Estimates, from a fitted model

Thanks — so Li$_{2}$PtO$_{4}$ has an ML-estimated volume per atom of 10.42 Å³, right?